Estimates for ideal, clean interfaces

cubic LaRu2(111) grown on bcc Cr(100) / surrogate r2SCAN+rVV10 / work of separation: 2.7 J/m²
orthorhombic ZrSi(111) grown on tetragonal Zr2Si(101) / surrogate r2SCAN+rVV10 / work of separation: 3.6 J/m²
rhombohedral BaSnF6(01-12) grown on SiO2(100) [I-42d] / surrogate r2SCAN+rVV10 / work of separation: 2.2 J/m²
hexagonal Ta5N6(0001) grown on cubic TbHg(110) / surrogate r2SCAN+rVV10 / work of separation: 2.7 J/m²